These calculated values have been blurred a little, so none is exact.

Approximate DFT-r2SCAN predicts the metastable transition level above valence band (0/-1) for a substitutional Na impurity at the Cd site paired with a Te-site vacancy in cadmium telluride to be about 0.3 eV.
For a substitutional Ge impurity at the Si site paired with a Si-site vacancy in low quartz (silica) (remark: Ge_Si–v_Si can rearrange into a lower defect), the binding energy (positive if they attract) (between neutral defects) at the approximate DFT-HSE06 level of theory is about 0.07 eV.
Modelling the junction between Al0.0625Ga0.9375As0.1875P0.8125 and AlAs0.3125P0.6875, strained to GaP (001) with approximate HSE06 + spin-orbit coupling, one finds that the electron barrier from the first layer into the second is about -0.5 eV.
The binding energy (positive if they attract) (C_O(+2) + Ga_In(0) → C_O–Ga_In(+2)) obtained with approximate DFT-r2SCAN for C on O's site next to Ga on In's site in bixbyite In2O3 (Ia-3) is about 1.56 eV.
Within the approximate DFT-HSE06 approximation, the binding energy (positive if they attract) (Fermi level at the valence band's top) for substitutional B paired with substitutional N in silicon takes the value about 0.5 eV.
The entry for trigonal BaMg2Bi2(10-11)/orthorhombic RuGa2(111) records the approximate r2SCAN+rVV10 work of separation as 1.45 J/m².
The top of the highest hop in which the guest moves for vacancy-mediated W diffusion on the Hf sublattice in monoclinic hafnium oxide (P21/c, charge state -2) (remark: The r2SCAN search in the smaller supercell gave a path whose top lies 0.2 eV above this path's highest saddle in that same cell), according to approximate DFT-HSE06, is 3.33 eV.
In approximate DFT-r2SCAN, the migration barrier (in all three dimensions) associated with vacancy-mediated Au diffusion on the Ag sublattice in silver is about 0.70 eV.
The approximate r2SCAN+rVV10 with HSE06 band edges prediction for the electron barrier from the lower sheet into the upper of LaOCl on MoS2 is about 2.02 eV.
According to approximate r2SCAN (Ansatz, on a learned potential's structure, mesh ang: 32), the segregation energy per defect for a Σ5(210) grain boundary in Rh with S in hole 1 and Si for its tight atom equals about -1.12 eV.
For the InAs/GaSb(001) heterojunction, the valence band offset (InAs less GaSb) at the approximate DFT-r2SCAN level of theory is -0.36 eV.
The approximate r2SCAN+rVV10 with HSE06 band edges functional places the hole barrier from the lower sheet into the upper for monolayer BiOCl stacked on monolayer InOBr (remark: this method failed a lab check: barrier for holes) at about 0.69 eV.
Turning to a substitutional Mg impurity at the B site paired with a substitutional Mg impurity at the B site in h-boron nitride (remark: the host may rearrange around Mg_B–Mg_B(+1); Mg_B–Mg_B can rearrange into a lower defect), the approximate DFT-r2SCAN transition level above valence band (+1/0) amounts to about 0.8 eV.
The shift of the electron barrier that approximate HSE06 + spin-orbit coupling assigns to a-Mo0.33Si0.67/Si interface model 4 with In_Si in plane 5 (site 1, 4 Si in the first shell) is 0.2 eV.
Using approximate PBE0, we find that the transition level above valence band (0/-2) for a substitutional F impurity at the O site paired with a substitutional La impurity at the Hf site in monoclinic hafnium oxide (P21/c) is 5.84 eV.
